Surrogate-model predictions

monoclinic HfO2 (P21/c), single Mn interstitial next to an extra H atom between lattice sites / estimated HSE06 (remark: shallow levels aren't counted) / transition level above valence band (-1/-2) 4.83 eV
β-Ga2O3 (C2/m), substitutional molybdenum on the gallium sublattice next to a gallium vacancy / ML-HSE06 (remark: shallow levels aren't counted) / ε(-1/-2) measured down from the conduction band edge 1.27 eV
rutile GeO2, C substituting O and migrating via a O vacancy [-2] / ML-predicted r2SCAN / migration enthalpy 3.6 eV
zinc-blende CdTe, Hf on the Cd sublattice adjacent to Hf on the Cd sublattice / surrogate HSE06 / pair binding energy for a Fermi level at the valence band's top -1.07 eV
diamond-cubic Ge, first-neighbour pair formed by the C interstitial and a single H interstitial / ML-predicted HSE06 / stabilization energy of the pair in C_i(-1) + H_i(+1) → C_i–H_i(0) 2.3 eV
HfZrO4 (Pc), Ga_Hf-Na_i complex, an ordered alloy / ML-predicted HSE06 / pair binding energy for a Fermi level at the host's own trapped hole's level 0.27 eV
wurtzite GaN, Ge replacing a Ga atom next to an extra, interstitial Ga atom / ML-HSE06 / binding energy (attraction positive) for Ge_Ga(+1) + Ga_i(+3) → Ge_Ga–Ga_i(+4) -1.53 eV
wurtzite AlN, complex of the C_i defect and S at a site normally held by N at nearest-neighbour separation / surrogate HSE06 / energy gain upon S_N(+1) + C_i(0) → S_N–C_i(+1) 0.16 eV
SnO (P4/nmm), Pt migration by the interstitial mechanism, tetragonal, charge +2 / estimated r2SCAN / hopping barrier for long-range diffusion 1.08 eV
4H-SiC, nearest-neighbor pair of interstitial N and a F_i interstitial / ML-HSE06 / reaction energy gain for F_i(+1) + N_i(0) → F_i–N_i(+1) 1.81 eV
bulk 2H-WS2, P occupying one W site with Mo substituting for W as its nearest neighbour / surrogate HSE06 (remark: shallow levels aren't counted) / 0/-1 thermodynamic level (from VBM) 0.21 eV
α-Al2O3 (R-3c), interstitial H next to interstitial K / estimated HSE06 (remark: shallow levels aren't counted) / ε(+2/0) − E_V 4.95 eV
alpha-quartz SiO2 (P3221), one As atom in place of a host O atom in the first coordination shell of the B_Si substitutional defect / ML-HSE06 (remark: shallow levels aren't counted) / ε(+3/+2) referenced to the valence band edge 0.7 eV
monoclinic ZrO2, interstitially diffusing Co in charge state +3 / ML-estimated HSE06 / migration barrier 3.29 eV
SiGe, ordered as zinc blende (the real alloy is random), nearest-neighbour configuration of substitutional P on the Ge site and B at a site normally held by Ge / surrogate HSE06 / binding energy for B_Ge(-1) + P_Ge(+1) → B_Ge–P_Ge(0) 0.2 eV
Si (Fd-3m), Cd_Si with a neighbouring V_Si with charge -1, diamond-cubic / ML-estimated HSE06 / long-range migration barrier 1.58 eV
Pt, Br on the Pt site paired with a Pt vacancy, fcc / ML-estimated r2SCAN / migration barrier 0.89 eV
anatase TiO2, interstitial Ru [+1] / ML-HSE06 / migration enthalpy 1.47 eV
bixbyite In2O3, yttrium in place of one indium atom beside a C_In substitution / surrogate HSE06 / binding energy with pair and constituents neutral 0.42 eV
zinc-blende GaAs, Ge at a Ga site beside a Ca atom occupying a Ga site / ML-estimated HSE06 / binding energy in the neutral charge state 1.67 eV
h-BN, nearest-neighbour pair of a single Sr atom replacing B and Sn at a site normally held by B / ML-predicted HSE06 / association energy for Sn_B(+1) + Sr_B(+1) → Sn_B–Sr_B(+2) 0.51 eV
zircon, ZrSiO4, -2 state of the interstitial C atom / ML-r2SCAN / migration barrier 1.29 eV
zinc-blende InP, Li_In-N_i complex / estimated HSE06 / energy gain upon Li_In(-1) + N_i(+1) → Li_In–N_i(0) 1.44 eV
2H-MoS2 (P63/mmc), nearest-neighbor pair of an extra, interstitial iron atom and strontium at a molybdenum site / ML-predicted HSE06 / E_B (neutral) 2.53 eV
MgO (Fm-3m), one H atom in an interstitial position and the Li interstitial on neighbouring sites / ML-predicted HSE06 / binding energy for all-neutral constituents 3.26 eV
C (Fd-3m), Be_C-Pt_C complex / estimated HSE06 (remark: shallow levels aren't counted) / transition level below conduction band (0/-1) 2.25 eV
sphalerite ZnSe, 1NN complex of one Be atom in an interstitial position with the Be interstitial / estimated HSE06 (remark: shallow levels aren't counted) / thermodynamic charge transition level (+4/+2) from the valence band 0.9 eV
wurtzite BeO, +2 state of interstitial W atoms / ML-r2SCAN / hopping barrier for long-range diffusion 2.11 eV
wurtzite ZnO, one Sn atom in place of a host Zn atom next to a single Mo atom replacing Zn / ML-predicted HSE06 / binding energy, neutral complex from neutral partners 0.23 eV
2H-WSe2, Na_W-Cl_i complex / ML-HSE06 / complex binding energy for total charge -2 1.99 eV
rhombohedral perovskite LaAlO3, Si on the La site paired with a Ni_i interstitial / ML-estimated HSE06 / binding energy of the +1 complex 1.54 eV
InGaZnO4 (P2/m), nearest-neighbor pair of Al replacing a Zn atom and Ag at a Ga site, an ordered alloy / estimated HSE06 / reaction energy gain for Ag_Ga(-2) + Al_Zn(+1) → Ag_Ga–Al_Zn(-1) 0.85 eV